# Approximate values from a learned model

ML-r2SCAN+rVV10 run on Ba3PoSe2 (P-3m1) finished: CBM effective mass = 0.40 m_0